Approximate values from a learned model for materials that may not exist:

scheelite-type NH4TcO4
functional: ML-r2SCAN+rVV10
zero point energy: 175 meV/atom

MgNbPd2Bi2 in I-42d
functional: ML-r²SCAN
zero point energy: 24.9 meV/atom